Calculated results with some random noise added

Crystal  Space group  Case  Functional  Migration energy (in all three dimensions) [eV]
Sc2O3  Ia-3  W(i) in the +2 charge state, bixbyite, unpaired electrons: 2  approximate r2SCAN  2.93